- a-Al₁₉.₈Hf₁₂.₅Ti₄.₄O₆₃.₄: ML-r2SCAN+rVV10 (remark: a learned potential made the glass) formation energy relative to the pure elements -3.4 eV/atom
- CaAgAsO4 (Cmcm): ML-DFT (r2SCAN) hole effective mass mp* 2.1 mₑ